Learned estimates of DFT results for known or invented materials (not calculations)

We ran ML-DFT (r2SCAN) on orthorhombic ZnAl₂GeN₄ (Pmn2₁, orthorhombic) and found that its r2SCAN electronic dielectric constant is 4.7.

We ran ML-r²SCANh on YScN2 (R-3m) and found that its high-frequency relative permittivity is 9.

When tetragonal Mg₂Mn₃Se₅ (I4̄m2, tetragonal) is calculated with ML-hybrid DFT (HSE06), the high-frequency relative permittivity is 4.8.

When triclinic cupric thiocyanate (Cu(SCN)₂) (P1̄, triclinic) is calculated with ML-r²SCAN+rVV10 and HSE06, the high-frequency relative permittivity is 4.4.

We ran ML-hybrid DFT (HSE06) on Nd3NbO7 (Cmcm) and found that its high-frequency relative permittivity is 4.3.

We ran ML-r²SCAN and HSE06 on tetragonal Cs₂CoSnO₄ (I4̄, tetragonal) and found that its high-frequency relative permittivity is 3.4.

When monoclinic KFe(AsO₄)₂ (C2/m, monoclinic) is calculated with ML-hybrid DFT (HSE06), the high-frequency relative permittivity is 3.7.

When monoclinic CaCdSn₂AsP₃ (P2₁/c, monoclinic) is calculated with ML-DFT (r2SCAN), the r2SCAN electronic dielectric constant is 11.

When tetragonal Cs₈GaIn₁₀ (P4/nnc, tetragonal) is calculated with ML-DFT (r2SCAN), the r2SCAN electronic dielectric constant is 11.

We ran ML-hybrid DFT (HSE06) on CuCdBr4·4H2O (P-1) and found that its high-frequency relative permittivity is 3.2.

When cubic TiOSe (P2₁3, cubic) is calculated with ML-r²SCAN+U, the high-frequency relative permittivity is 13.

When Na3InSe3 (P21/c) is calculated with ML-DFT (r2SCAN), the r2SCAN electronic dielectric constant is 4.4.

We ran ML-DFT (r2SCAN) on monoclinic ErTa₃O₉ (P2₁/m, monoclinic) and found that its r2SCAN electronic dielectric constant is 4.8.

We ran ML-r²SCANh on Ra3ZnCr4As2O15 (C2/c) and found that its high-frequency relative permittivity is 3.6.

We ran ML-DFT (r2SCAN) on monoclinic BaThGeO₅ (C2/c, monoclinic) and found that its high-frequency relative permittivity is 3.6.

When LiV3O8 (P-1) is calculated with ML-hybrid DFT (HSE06), the high-frequency relative permittivity is 4.6.